ML-r2SCAN+rVV10 with HSE06 band edges gives a Cl_As center in CsKPb2As2 [Pmn2_1, no. 31] (remark: further charges may be stable) a (+/0) CTL above the VBM of 0.5 eV.
ML-r²SCAN predicts that BaMoO4 [P2_1/c, no. 14] has an electron effective mass of 7 m₀.
ML-r²SCAN predicts that ZnNi5Sn4P [Pm, no. 6] has a ħω_p of 4.8 eV.
ML-HSE06 gives NiPt3Se8 [C2/m, no. 12] an estimated electronic band gap of 0.0 eV.
ML-r²SCAN gives a dilute P solute in fcc Cu a heat of solution ΔH_sol from the pure element of 0.2 eV.
ML-r2SCANh gives Na3Ta2SOF9 [P4/n] a clamped-ion dielectric permittivity ε(∞) of 2.3.
ML-r²SCAN gives the ZrCu5/α-Ga2O3(0001) interface an interfacial energy of -1.8 J/m².
ML-r2SCAN+rVV10 predicts that non-crystalline Te–La–Al–O (21.4 at.% Te, 10.4 at.% La, 3.9 at.% Al and 64.3 at.% O) (remark: a learned potential made the glass) has a volumetric mass density of 5.5 g/cm^3.